{"formula": "Pd3Te2 (0001)", "sg": "#164", "xc": "ML-r²SCAN", "vacuum work function [eV]": 4.7}
{"formula": "Mn3Cu11 (210)", "sg": "#65", "xc": "ML-r²SCAN", "vacuum work function [eV]": 4.5}
{"formula": "Sc2SSi2 (301)", "sg": "#127", "xc": "ML-r²SCAN", "vacuum work function [eV]": 3.9}
{"formula": "V7Cr2Ir5Rh10 (001)", "sg": "#47", "xc": "ML-r²SCAN", "vacuum work function [eV]": 4.7}